Estimates for ideal, clean interfaces

At the estimated r2SCAN+rVV10 level, Cmcm YGe(001) on Pm-3m RuAl(111) shows a work of separation of 3.99 J/m².
According to estimated r2SCAN+rVV10, Sr2Ru3O10(100) (C2/m) grown on ScBO3(10-11) (R-3c) (remark: this method failed a lab check: work of separation) has a work of separation of 0.77 J/m².
At the estimated r2SCAN+rVV10 level, Fm-3m HgF2(110) on P4/mmm TlAlF4(001) shows a work of separation of 0.36 J/m².
According to estimated r2SCAN+rVV10, Co2FeAl(100) (Fm-3m) grown on CaO2(001) (I4/mmm) (remark: this method failed a lab check: work of separation) has a work of separation of 5.28 J/m².
At the estimated r2SCAN+rVV10 level, TiB2(10-12) (P6/mmm) grown on Cr3Si(110) (Pm-3n) shows a work of separation of 5.36 J/m².
At the estimated r2SCAN+rVV10 level, the GeO2(100) (rutile type)–Ga(010) interface (remark: this method failed a lab check: a work of adhesion's change between two substrates) shows a work of separation of 1.06 J/m².
According to estimated r2SCAN+rVV10, Cmcm BaPd(111) on Fm-3m RbF(100) (remark: this method failed a lab check: work of separation) has a work of separation of 0.41 J/m².
According to estimated r2SCAN+rVV10, Fm-3m TiC(100) on Pm-3m LaSn3(100) has a work of separation of 1.59 J/m².
According to estimated r2SCAN+rVV10, P4/mmm NbRu(101) on Cmc21 MoP2(010) has a work of separation of 3.09 J/m².
According to estimated r2SCAN+rVV10, NbB(111) (Cmcm) grown on Pb(100) (Fm-3m) has a work of separation of 1.86 J/m².
According to estimated r2SCAN+rVV10, Ir(100) (Fm-3m) grown on Ta2C(10-10) (P-3m1) has a work of separation of 7.4 J/m².
At the estimated r2SCAN+rVV10 level, P63/mmc Nb2AlC(0001) on C2/c V2Se9(110) (remark: this method failed a lab check: work of separation) shows a work of separation of 3.16 J/m².